{"formula": "TcZnSn4", "sg": "I4/mcm", "xc": "ML-r2SCAN", "plasma frequency [eV]": 3.27}
{"formula": "cubic BaF2(111)/trigonal GeO2(10-11) junction", "xc": "ML-r²SCAN+rVV10", "remark": "this method failed a lab check", "work of interfacial separation [J/m2]": 0.93}